Estimates for ideal, clean interfaces

Crystal  Method  Remark  Work of separation [J/m²]
Pm-3m ErMg(100) on P-3m1 CaI2(0001)  ML-r2SCAN+rVV10  this method failed a lab check: work of separation  0.5
hexagonal Be (10-10)/orthorhombic ScAlN2 (100) [wurtzite (11-20)] interface  ML-r2SCAN+rVV10  this method failed a lab check: work of separation  2
cubic Ca (111)/monoclinic Cu2SiSe3 (010) interface  ML-r2SCAN+rVV10  this method failed a lab check: work of separation  2.1
cubic Co (111)/cubic Nb3Sn (111) interface  ML-r2SCAN+rVV10  -  3.7
hexagonal ScB2 (11-20)/orthorhombic PdS2 (001) interface  ML-r2SCAN+rVV10  this method failed a lab check: work of separation  2
cubic Bi12SiO20 (110)/monoclinic HfS3 (001) interface  ML-r2SCAN+rVV10  -  0.3
Be(0001) on PtSi(111) (MnP structure)  ML-r2SCAN+rVV10  this method has passed no lab check, and failed one on pairs that react  2.4
cubic Rh2P (100)/rhombohedral LaCuO3 (01-12) interface  ML-r2SCAN+rVV10  -  4
tetragonal YSi2 (103)/orthorhombic ZrGe2 (010) interface  ML-r2SCAN+rVV10  -  2.4
cubic GaAs (110)/cubic Ca3SnO (110) interface  ML-r2SCAN+rVV10  -  1
cubic Rh (111)/tetragonal WSi2 (110) interface  ML-r2SCAN+rVV10  -  5.2
orthorhombic NiB (010)/orthorhombic AgCu2PS4 (010) interface  ML-r2SCAN+rVV10  this method failed a lab check: work of separation  1.2
Fm-3m Au(111) on P63/mcm Sc5Si3(10-10)  ML-r2SCAN+rVV10  -  3.5
Fd-3m HfMo2(111) on P-3m1 La2O3(0001)  ML-r2SCAN+rVV10  this method failed a lab check: work of separation  1.9
cubic HoTl (110)/orthorhombic CrB4 (001) interface  ML-r2SCAN+rVV10  -  3.1
cubic TmAu (111)/SiO2 (101) [P41212] interface  ML-r2SCAN+rVV10  this method failed a lab check: work of separation  3.1
tetragonal BaMoO4 (112)/tetragonal SrZnF4 (001) interface  ML-r2SCAN+rVV10  -  0.8
orthorhombic BaI2 (001)/cubic InSb (111)A interface  ML-r2SCAN+rVV10  -  0.4
cubic Mg2Sn (110)/monoclinic LaVO4 (001) interface  ML-r2SCAN+rVV10  -  1
monoclinic AlGa3N4 (010) [wurtzite (11-20)]/TiO2 (112) [I41/amd] interface  ML-r2SCAN+rVV10  -  2.1
Nb (110)/anti-anatase-type Mo2N (001) interface  ML-r2SCAN+rVV10  this method has passed no lab check, and failed one on pairs that react  4.1
rhombohedral NaInS2 (10-11)/rhombohedral YOF (01-12) interface  ML-r2SCAN+rVV10  -  0.6
tetragonal Ta2B (101)/rhombohedral Bi (01-12) interface  ML-r2SCAN+rVV10  -  2.5
tetragonal Cr5B3 (101)/tetragonal Cu2ZnGeSe4 (001) interface  ML-r2SCAN+rVV10  this method failed a lab check: work of separation  2.7
hexagonal Re (0001)/monoclinic SrGa4O7 (100) interface  ML-r2SCAN+rVV10  this method failed a lab check: work of separation  2.6
tetragonal AgAlS2 (101)/tetragonal ZnGeAs2 (100) interface  ML-r2SCAN+rVV10  -  0.9
hexagonal LiPd (10-10)/cubic CuBr (100) interface  ML-r2SCAN+rVV10  this method failed a lab check: work of separation  1.5
P4/mmm NbRu(111) on Pm-3m LaPd3(111)  ML-r2SCAN+rVV10  -  3.3
monoclinic InNbO4 (010)/orthorhombic Sr3SiO (100) interface  ML-r2SCAN+rVV10  -  1.4
W (111) [Im-3m]/orthorhombic TiGe2 (010) interface  ML-r2SCAN+rVV10  -  4.2
AgMg(110) on NbN(110) (rock salt structure)  ML-r2SCAN+rVV10  this method has passed no lab check, and failed one on pairs that react  2.5
cubic ScPd3 (110)/tetragonal La2BiO2 (103) interface  ML-r2SCAN+rVV10  -  1.9